These calculated values have been blurred a little, so none is exact

monoclinic hafnium oxide in P2₁/c, no. 14, Sc-on-Hf substitution next to the Li interstitial (Sc_Hf–Liᵢ) | approximate hybrid DFT (HSE06) (remark: some electrons of Sc_Hf–Li_i(-1) may be the host's own; at or just beyond a band edge in HSE06) | (-/2-) thermodynamic transition level above the valence band edge: 5.79 eV